| Compound | Symmetry | Method | Remark | Result |
|---|---|---|---|---|
| Sn1 Ti1 Zn1 | Amm2 | ML-r2SCAN | without LO-TO splitting | highest Γ-point phonon frequency 264 cm-1 |
| H in Al at 550 K | - | ML-r2SCAN | - | free energy of grain boundary segregation -0.2 eV |